Compound, Symmetry, Functional, Result
W12O29, C2/m, ML-DFT-r2SCAN, centroid of the phonon DOS 384 cm⁻¹
BaRh6Nb12, P312, ML-DFT-r2SCAN, interband imaginary permittivity ε″ at 1.5 eV 40.3
CsGdSeS, P6_3mc, ML-r2SCAN+rVV10, m_h (∥ ab) 0.86 m0
BaW2O7, P-1, ML-DFT-r2SCAN, average volume per atom 14.6 Å3/atom
Ta6Fe3Ni3Pd6Pt8, P1, ML-DFT-r2SCAN, interband imaginary permittivity ε″ at 5 eV 10.1
YAgSn, F-43m, ML-DFT-r2SCAN, interband imaginary permittivity ε″ at 1.5 eV 18.7
Sr2BiPdO6, P21/c, ML-DFT-r2SCAN, 66 component of the elastic stiffness tensor in Voigt notation 63.1 GPa
Ag8Mg3Ga2, C2/m, ML-DFT-r2SCAN, total DOS at the Fermi energy calculated with SOC 0.287 per eV per atom